compound; symmetry; functional; result
ordered Ga0.9375In0.0625As; I-43m; ML-DFT-r2SCAN; crystallographic density Dx 5.30 g/cm^3
Ni3Cu; Pmmm; ML-DFT-r2SCAN; ρλ 6.9 ×10⁻¹⁶ Ω m²
CsHfMn5Si4; P4/mmm; ML-DFT-r2SCAN; spin polarization at EF -6 %
Tb4Fe3Co2; P2/m; ML-DFT-r2SCAN; elastic modulus c33 111 GPa